According to ML-PBEsol+U, Sr₃ZnIrS₆ [C2/c, #15] has a static ε_r of 17.

At the ML-r²SCAN+U and HSE06 level, Mg₃Zn₃B₄O₁₂ [Pnnm, #58] shows a static ε_r of 8.

At the ML-r²SCAN and HSE06 level, Ba2LaPaO6 [Fm-3m] shows a static ε_r of 31.

At the ML-r²SCAN+U and HSE06 level, Rb₂LiTaO₄ [Amm2, #38] shows a static ε_r of 7.

According to ML-r²SCAN+U and PBEsol+U, CaCrF₅ [C2/c, #15] has a static ε_r of 5.7.

At the ML-r2SCAN level, KUO₃Br [Cmcm, #63] shows a static ε_r of 10.

At the ML-r2SCAN level, Ba2La2Zn3SiP8 [P-1] shows a static ε_r of 20.

According to ML-r2SCAN, HfMgAl2Pt2O10 [R3] has a static ε_r of 13.

According to ML-r²SCAN and HSE06, indium iodate [P6₃, #173] has a static ε_r of 9.

At the ML-r²SCAN+U and HSE06 level, ZrVF₅·2H₂O [Imma, #74] shows a static ε_r of 7.

At the ML-r²SCAN and r²SCAN+rVV10 level, Rb11Al8P11 [P21/c] shows a static ε_r of 11.

At the ML-r2SCAN level, Dy2ZnSe4 [Pnma] shows a static ε_r of 14.